Machine-learning estimates, not calculations

With ML-r2SCAN, we obtain for Cl migration by the vacancy mechanism in SiC (space group P63mc) (4H, on C's site, paired with a vacancy of C, charge +2) a migration barrier of 4.14 eV.